Surrogate-model predictions

Q: What does ML-HSE06 give for the (W_Zr + Ti_Zr) complex in ordered Hf0.5Zr0.5O2 (space group Pc) (an ordered alloy) (remark: shallow levels aren't counted)?
A: The (0/+) charge transition level above the VBM is 3.55 eV.

Task: estimate the estimated HSE06 result for the (Ge_O + C_O) complex in rutile germanium oxide (remark: shallow levels aren't counted).
Answer: (4+/5+) charge transition level above the VBM 0.67 eV

Task: estimate the ML-HSE06 result for the (Sn_Si + Ge_Si) complex in β-silicon nitride (space group P6_3/m).
Answer: E_bind (Ge_Si× + Sn_Si′′ -> (Ge_Si-Sn_Si)′′, isolated defects minus complex) 0.07 eV

Q: What does surrogate HSE06 give for the (Li_i + Ag_Al) complex in alpha-aluminium oxide (space group R-3c)?
A: The E_bind (Ag_Al× + Li_i• -> (Ag_Al-Li_i)•, isolated defects minus complex) is 0.55 eV.

Q: What does ML-estimated HSE06 give for the (F_N + B_N) complex in h-boron nitride (remark: shallow levels aren't counted)?
A: The (+/2+) charge transition level above the VBM is 1.13 eV.

Task: estimate the estimated HSE06 result for N on O's site next to interstitial Cr in hexagonal La2O3 (space group P-3m1).
Answer: E_bind (N_O′ + Cr_i′′ -> (N_O-Cr_i)′′′, isolated defects minus complex) 0.08 eV

Q: What does estimated r2SCAN give for diffusion of interstitial Mo in aluminum arsenide (space group F-43m) (zinc-blende, q=+1)?
A: The migration barrier is 1.45 eV.

Q: What does ML-estimated r2SCAN give for diffusion of interstitial Ge in lanthanum aluminum oxide (space group R-3c) (rhombohedral, q=+2)?
A: The migration barrier is 1.59 eV.

Task: estimate the estimated HSE06 result for the (V_Zn + Fe_In) complex in IGZO (space group P2/m) (an ordered alloy) (remark: shallow levels aren't counted).
Answer: (2-/-) charge transition level below the CBM 1.68 eV

Task: estimate the ML-HSE06 result for the (Ti_Hf + Be_Hf) complex in monoclinic hafnium dioxide (remark: shallow levels aren't counted).
Answer: (+/2+) charge transition level above the VBM 0.31 eV

Q: What does surrogate HSE06 give for the (Si_N + P_N) complex in 2H-aluminum nitride (remark: shallow levels aren't counted)?
A: The (2+/3+) charge transition level above the VBM is 1.15 eV.

Task: estimate the ML-estimated HSE06 result for the (Te_P + Be_Ga) complex in cubic gallium(III) phosphide.
Answer: E_bind (Fermi energy at the conduction band edge, isolated defects minus complex) 0.7 eV

Task: estimate the ML-estimated HSE06 result for As on Si's site next to interstitial Ni in 4H-SiC (space group P63mc).
Answer: E_bind (As_Si• + Ni_i• -> (As_Si-Ni_i)••, isolated defects minus complex) -0.53 eV

Q: What does ML-HSE06 give for the (Cr_i + S_Ge) complex in diamond-cubic germanium?
A: The E_bind (S_Ge• + Cr_i• -> (S_Ge-Cr_i)••, isolated defects minus complex) is 0.95 eV.

Task: estimate the surrogate HSE06 result for the complex formed by a vanadium interstitial defect and C on the O site in anatase titania (space group I4_1/amd).
Answer: E_bind (C_O••• + vanadium_i•• -> (C_O-vanadium_i)•••••, isolated defects minus complex) 0.07 eV

Q: What does surrogate HSE06 give for In on W's site next to Ta on W's site in 2H-WS2 (space group P63/mmc)?
A: The E_bind (neutral defects, isolated defects minus complex) is -0.2 eV.

Q: What does ML-predicted HSE06 give for diffusion of interstitial Si in zirconium oxide (space group P4_2/nmc) (tetragonal, q=+2)?
A: The migration barrier is 1.81 eV.

Task: estimate the ML-HSE06 result for the (Mn_i + La_W) complex in 2H-tungsten diselenide.
Answer: E_bind (La_W′ + Mn_i•• -> (La_W-Mn_i)•, isolated defects minus complex) 1.73 eV

Q: What does ML-estimated HSE06 give for the (I_O + F_O) complex in cubic yttrium(III) oxide (space group Ia-3) (remark: shallow levels aren't counted)?
A: The (2-/0) charge transition level above the VBM is 5.25 eV.

Task: estimate the surrogate HSE06 result for the (H_i + Fe_Zr) complex in zircon (ZrSiO4) (remark: shallow levels aren't counted).
Answer: (3-/-) charge transition level above the VBM 5.83 eV

Task: estimate the surrogate HSE06 result for the (N_O + Al_Si) complex in α-quartz silicon dioxide.
Answer: E_bind (Al_Si• + N_O• -> (Al_Si-N_O)••, isolated defects minus complex) 2.66 eV

Q: What does ML-HSE06 give for Fe on Ga's site next to Mn on Ga's site in wurtzite GaN (space group P63mc) (remark: shallow levels aren't counted)?
A: The (+/2+) charge transition level above the VBM is 0.22 eV.

Task: estimate the ML-HSE06 result for the (K_i + Re_Zn) complex in zinc telluride (space group F-43m).
Answer: E_bind (Re_Zn• + K_i• -> (Re_Zn-K_i)••, isolated defects minus complex) -0.2 eV

Q: What does surrogate HSE06 give for the (V_Sb + W_Ga) complex in cubic gallium antimonide (remark: shallow levels aren't counted)?
A: The (2-/-) charge transition level above the VBM is 0.74 eV.

Q: What does ML-estimated HSE06 give for vacancy-assisted diffusion of substitutional C on Si sites in silicon (space group Fd-3m) (diamond-cubic, q=-1)?
A: The migration barrier is 2.69 eV.

Task: estimate the estimated HSE06 result for P on In's site next to Ti on In's site in zinc-blende InP (space group F-43m) (remark: shallow levels aren't counted).
Answer: (2+/3+) charge transition level above the VBM 0.44 eV

Task: estimate the ML-predicted HSE06 result for vacancy-assisted diffusion of substitutional Cl on O sites in indium sesquioxide (space group Ia-3) (bixbyite, q=+1).
Answer: migration barrier 2.82 eV

Q: What does surrogate r2SCAN give for vacancy-assisted diffusion of substitutional Mo on B sites in boron arsenide (space group F-43m) (zinc-blende, q=0)?
A: The migration barrier is 3.86 eV.

Task: estimate the ML-estimated HSE06 result for Sc on Ga's site next to interstitial O in β-Ga2O3 (space group C2/m).
Answer: E_bind (Sc_Ga× + O_i• + h⁺ -> (Sc_Ga-O_i)••, isolated defects minus complex) 0.61 eV

Task: estimate the ML-estimated HSE06 result for Sb on Zn's site next to Sn on Zn's site in zinc-blende ZnSe (space group F-43m) (remark: shallow levels aren't counted).
Answer: (0/+) charge transition level below the CBM 0.47 eV

Task: estimate the ML-HSE06 result for the (Sr_Mo + Al_Mo) complex in 2H-molybdenum(IV) sulfide (space group P6_3/mmc) (remark: shallow levels aren't counted).
Answer: (-/0) charge transition level above the VBM 0.13 eV

Task: estimate the surrogate HSE06 result for the (Mg_Sn + Cu_Sn) complex in alpha-stannous oxide.
Answer: E_bind (neutral defects, isolated defects minus complex) 0.23 eV